Surrogate-model predictions

hexagonal La2O3 (P-3m1), Cl on O's site next to Cl on O's site | surrogate HSE06 | fixed-charge binding energy (q = +4) 0.15 eV
polar orthorhombic HfO2, Y on the Hf site paired with a F interstitial | ML-predicted HSE06 (remark: shallow levels aren't counted) | position of the 0/-1 level above the VBM 1.18 eV
sapphire (Al2O3), interstitial Cr atom and substitutional Be on the Al site side by side | ML-predicted HSE06 (remark: shallow levels aren't counted) | E(+1/0) − E_VBM 4.21 eV
zinc-blende GaP, F on P's site next to W on Ga's site | ML-predicted HSE06 (remark: shallow levels aren't counted) | transition level above valence band (-1/-2) 2.21 eV
2H-MoS2, Be_Mo-In_Mo complex | ML-estimated HSE06 (remark: shallow levels aren't counted) | transition level below conduction band (-2/-3) 0.44 eV
α-Ge, La_Ge-Ni_i pair | ML-HSE06 | binding energy (attraction positive) for La_Ge(+1) + Ni_i(0) → La_Ge–Ni_i(+1) 0.66 eV
HfZrO4 (Pc), Ca on Zr's site next to a vacancy of O, an ordered alloy | ML-estimated HSE06 | Fermi-level-dependent binding energy at the conduction band's bottom -0.33 eV
4H-SiC, P on C's site next to a vacancy of C | ML-estimated HSE06 | pair binding energy at total charge +1 0.73 eV